Approximate values from a learned model for materials that may not exist (not calculations)

formula & symmetry & method & result \\
\hline
Pb3Sb2Te2S4 & #166 & ML-r²SCAN+SOC & conduction spin splitting 0.0 meV \\
intermetallic AlIrCu & #74 & ML-r2SCAN & interband ε2 (0.5 eV) 49 \\